According to ML-r²SCAN+rVV10 with HSE06 band edges, S on the Sr site in Sr2ZnSiS5 (P4/nmm, no. 129) (remark: further charges may be stable) has an acceptor level (0/-) above Ev of 1.58 eV.
At the ML-r²SCAN with HSE06 band edges level, the Li vacancy in KLi13Zn6P6S4 (C2, no. 5) (remark: further charges may be stable) shows an acceptor level (0/-) above Ev of 0.18 eV.
At the ML-HSE06 level, a substitutional Mg impurity at the Ga site in chalcopyrite GaSb0.5As0.5 (remark: further charges may be stable) shows an acceptor level (0/-) above Ev of 0.01 eV.
According to ML-HSE06, a substitutional K impurity at the Ba site in Ba4RhNbO8 (Cmmm, no. 65) (remark: further charges may be stable) has an acceptor level (0/-) above Ev of 0.35 eV.
At the ML-HSE06 level, a substitutional Se impurity at the Ca site in Ca3ZrSi2O9 (P21/c, no. 14) (remark: further charges may be stable) shows an acceptor level (0/-) above Ev of 3.80 eV.
At the ML-r²SCAN with HSE06 band edges level, a substitutional Co impurity at the Ga site in AuGaS2 (Cc, no. 9) (remark: further charges may be stable) shows an acceptor level (0/-) above Ev of 0.48 eV.
According to ML-DD-RSH-CAM, the Cu vacancy in Cu2CdMoTe4 (I-42m, no. 121) (remark: further charges may be stable) has an acceptor level (0/-) above Ev of 0.04 eV.
At the ML-DD-RSH-CAM level, a substitutional Pb impurity at the Sc site in BaYScO4 (P-42m, no. 111) (remark: further charges may be stable) shows an acceptor level (0/-) above Ev of 3.86 eV.